Crystal, Functional, Remark, Work of separation [J/m²]
bilayer of Ta2AgSe4, ML-r2SCAN+rVV10, this method failed a lab check, 0.40